A fitted model's guesses for materials that may not exist

InAg2AsSe4 in I-4; ML-r2SCAN+rVV10; distance to the next valence band: 0.701 eV
MoCrTl2K2O8 in Cmcm; ML-r2SCAN shifted to the HSE06 gap; birefringence at long wavelengths: 0.029
Ni6Mn6AsP4 in Pm-3; ML-r2SCAN; unscreened plasma energy of free electrons: 1.98 eV
Ba5Co2 in C2/c, (110) surface; ML-r2SCAN; tensile surface stress averaged over directions: 0.29 N/m